Machine-learning estimates, not calculations

Compound & Functional & Remark & Work of separation [J/m2] \\
\hline
tetragonal NbAs(103) covered by orthorhombic YGe(010) & ML-r²SCAN+rVV10 & - & 1.93 \\
Fm-3m Na2Te(110) on Pmc21 AlGaN2(100) [wurtzite (11-20)] & ML-r²SCAN+rVV10 & - & 0.49 \\
P63/mmc Hf(0001) on P41212 SiO2(101) & ML-r²SCAN+rVV10 & this method failed a lab check: work of separation & 3.02 \\
P4/mmm NbRu(101) on I4/mmm Tb2O2Te(102) & ML-r²SCAN+rVV10 & this method failed a lab check: work of separation & 1.76 \\